Machine-learning estimates, not calculations

a monoclinic TaSe3(10-1)/trigonal TiS2(0001) junction was studied in surrogate r2SCAN+rVV10 (remark: this method failed a lab check: work of separation), where its work of separation equals 0.26 J/m². a tetragonal HfO2(100)/rhombohedral Sb2Te2Se(0001) junction was studied in surrogate r2SCAN+rVV10, where its work of separation equals 0.48 J/m². Within surrogate r2SCAN+rVV10, P63/mmc VP(10-10) on Pm-3m CoAl(100) is found to have a work of separation of 4.95 J/m². Pm-3m Ti3InN(100) on Pmmn Cu3Al(021) was studied in surrogate r2SCAN+rVV10, where its work of separation equals 2.87 J/m². Within surrogate r2SCAN+rVV10, a rhombohedral NaScO2(0001)/tetragonal CuInS2(101) junction is found to have a work of separation of 0.48 J/m². an orthorhombic Na2PtO2(001)/cubic MgAl2O4(110) junction was studied in surrogate r2SCAN+rVV10, where its work of separation equals 1.32 J/m². Within surrogate r2SCAN+rVV10, Al2O3(100) (β-gallia structure) covered by Au(001) (remark: this method failed a lab check: a work of adhesion's change between two substrates) is found to have a work of separation of 0.54 J/m². Within surrogate r2SCAN+rVV10, a rutile IrO2(110)/hexagonal MoC(10-10) junction is found to have a work of separation of 2.66 J/m². I4/mmm TiAl3(101) on Fm-3m ThP(100) was studied in surrogate r2SCAN+rVV10, where its work of separation equals 1.78 J/m². Within surrogate r2SCAN+rVV10, Fd-3m PrPt2(100) on C2/m Pt3Si(10-1) is found to have a work of separation of 3.49 J/m². P63/mmc Zn(0001) on P213 FeSi(110) was studied in surrogate r2SCAN+rVV10 (remark: this method failed a lab check: work of separation), where its work of separation equals 2.27 J/m². Within surrogate r2SCAN+rVV10, a tetragonal LaCuOS(101)/6H SiC(10-10) junction is found to have a work of separation of 1.75 J/m². Within surrogate r2SCAN+rVV10, a hexagonal AlB2(10-11)/orthorhombic PtGe2(110) junction is found to have a work of separation of 1.91 J/m². a trigonal Ag2F(10-10)/cubic SiC2N4(100) junction was studied in surrogate r2SCAN+rVV10 (remark: this method failed a lab check: work of separation), where its work of separation equals 0.98 J/m². I4/mcm Pt3Ge(211) on P63/mmc Ta3AlC2(0001) was studied in surrogate r2SCAN+rVV10, where its work of separation equals 4.99 J/m². Im-3m Mo(110) on I41/amd TaBO4(110) was studied in surrogate r2SCAN+rVV10 (remark: this method failed a lab check: work of separation), where its work of separation equals 2.32 J/m².